ML estimates for possibly hypothetical materials (not simulated directly).

Compound & Space group & Theory & Predicted band-gap energy [eV] \\
\hline
rhombohedral Ti6SnGeTe12 & R-3 & ML-DFT-HSE06 & 0.0 \\